Neural-network predictions (not first-principles results)

compound  space group  case  method  remark  transition level below conduction band (0/-1) [eV]
BeSiO3  #2  interstitial O  ML-r2SCAN with HSE06 band edges  further charges may be stable  4.27
SrTeWO7  #90  substitutional Au on the Sr site  ML-r2SCAN with HSE06 band edges  further charges may be stable  2.16
MgZnSn2As4  #82  substitutional C on the As site  ML-r2SCAN+rVV10 with HSE06 band edges  further charges may be stable  0.98
As2S3  #14  substitutional F on the S site  ML-HSE06 hybrid DFT  further charges may be stable  0.71